| Crystal | Symmetry | Case | Method | Remark | Result |
|---|---|---|---|---|---|
| Ta (110)/rock salt-structured TaC (110) interface | - | - | ML-r²SCAN+rVV10 | this method failed a lab check | work of separation (WoS) 5.34 J/m2 |
| In0.25Al0.75As0.375Sb0.625/In0.5625Ga0.4375As on In0.6875Al0.3125As(001) | - | - | ML-HSE06 + spin-orbit coupling | this method failed a lab check | valence band lineup (In0.25Al0.75As0.375Sb0.625 measured from In0.5625Ga0.4375As) 0.21 eV |
| Na2TiSi4O11 | I4/m | - | ML-DFT-r2SCAN | - | ion-clamped dielectric constant (r²SCAN) 2.73 |
| Mg3Si on amorphous HfO2 | - | - | ML-DFT-r2SCAN | a learned potential made the glass | unrelaxed work of separation 2.18 J/m2 |
| TiNiPdPt | I-4m2 | - | ML-DFT-r2SCAN | - | rigidity modulus 92 GPa |
| InGaSb (In content 37.5%)/In0.125Al0.625Ga0.25As0.1875Sb0.8125 heterojunction on GaSb(001) | - | - | ML-HSE06 + spin-orbit coupling | this method failed a lab check | valence band lineup (In0.375Ga0.625Sb measured from In0.125Al0.625Ga0.25As0.1875Sb0.8125) 0.48 eV |
| ZnCu7Pd4F32 | I-4m2 | temperature: 300 K | ML-DFT-r2SCAN | - | k_L (no isotope scattering) 1.54 W/(m·K) |
| Bi22P30Se48 glass (at.%) | - | - | ML-r²SCAN+rVV10 | a learned potential made the glass | ρ 4.91 g cm⁻³ |
| LuCr2Co3Bi6O18 | Ibca | - | ML-r²SCAN+U | - | predicted bandgap energy 1.39 eV |
| Li7TiTe2Pd14 | P3m1 | - | ML-r²SCAN+rVV10 | - | predicted bandgap energy 0.00 eV |
| amorphous SiO2–HfO2 dielectric stack incorporating a layer of Ho–Y–O with cation fractions of 50% Ho and 50% Y | - | - | ML-DFT-r2SCAN | a learned potential made the glass; this method failed a lab check; the HfO2 is largely crystalline | V_t shift -0.366 V |
| HfTa7Nb8C16(010) slab | P-1 | - | ML-DFT-r2SCAN | - | E_vac − E_F 3.51 eV |